Crystal	Space group	Theory	Remark	Estimated Eg [eV]
Bi1 Mg1 P1 Zn1	Cc	an ML model of an optimally tuned hybrid with spin-orbit coupling	-	0.59
Na1 Ni1 O6 Sb1 Ti1	Pc	ML-HSE06	-	3.99
B2 O6 Pb1 Zn1	P2_1/c	ML-HSE06	-	2.63
F7 Ru1 Zn1	P2_12_12_1	ML-HSE06+D3	-	3.62
CaCoTaO5	C2/c	ML-HSE06	-	3.09
Cl3 Eu5 O10 Se2	C2/m	ML-HSE06	-	2.31
Au2 K1 S2 Tl1	P4mm	ML-HSE06	-	1.77
Mo1 N4 Zn3	P1	ML-HSE06	-	2.80
C14H14CoN8O2	P2_1/c	ML-HSE06	-	3.45
LiCaMgSiN3	C2/m	ML-HSE06	-	4.21
AlGeO3	P-31m	ML-PBE0	-	5.91
Mg2Cr(PO4)2·2H2O	P-1	ML-HSE06	-	4.18
C8H18Cl4N2O4Pt	P21/c	ML-HSE06	-	3.50
Gd2SO6	P212121	ML-HSE06	-	6.89
Ba1 Cr1 Se3	C222_1	ML-HSE06	-	0.00
Al2 Mg1 N4 Sr1 Zn1	C2/m	ML-GW (G0W0@r²SCAN)	-	3.93
Ca1 F5 Sc1	C2/c	ML-HSE06	-	8.97
Ag4 Co2 F13 Fe1	P-43m	ML-HSE06	-	2.40
Mn1 S1 Se1	R3m	ML-HSEsol	-	0.25
Mn1 Rb3 S8 Sc3	R-3m	ML-HSE06	-	1.27
BiBO3 (bismuth orthoborate)	P6_3	ML-HSE06	-	4.50
C16H10CrO6S	P21/m	ML-HSE06	-	3.11
C1 F5 I3 N2 Sn1	P1	ML-HSE06	-	2.17
TeHfO4	Cmmm	an ML model of an optimally tuned hybrid with spin-orbit coupling	-	2.57
Ga2 Li1 Pt1 Te4	P-4m2	ML-HSE06	-	0.00
Fe4Cu8Sn3GeSe16	P4bm	ML-GW (G0W0@r²SCAN)	-	0.46
DyInO3	Pnma	ML-HSE06	4f levels left out	4.25
Ba1 I6 Sn1	C2/c	ML-GW (G0W0@HSE06)	-	2.02
Ba1 O1 Se1 Zn1	P6_3mc	ML-HSE06	-	3.17
Mo1 Na4 O8 Sc3	R-3m	ML-HSE06	-	3.12
Ge1 Na2 S3 Te1 Zn1	Cm	ML-GW (G0W0@HSE06)	-	2.90
K5 O3 Rb1	C2/m	ML-GW (G0W0@r²SCAN)	-	3.26